Estimated by a model fitted to DFT

We ran surrogate DFT-r2SCAN on Ga migration by the vacancy mechanism in AlAs (space group F-43m) (zinc-blende, on Al's site, paired with a vacancy of Al, charge -3) and found that its migration barrier is 1.97 eV.
We ran estimated DFT-r2SCAN on fluorine diffusing interstitially in Al₂O₃ (space group C2/m) (θ-phase, +1 charge state) and found that its migration barrier is 1.36 eV.
When As migration by the vacancy mechanism in HfO2 (space group Pca21) (polar orthorhombic, on O's site, paired with a vacancy of O, charge +3) is calculated with ML-DFT-r2SCAN, the migration barrier is 1.89 eV.
When Ca migration by the vacancy mechanism in BN (space group F-43m) (zinc-blende, on B's site, paired with a vacancy of B, charge -4) is calculated with ML-predicted DFT-r2SCAN, the migration barrier is 3.44 eV.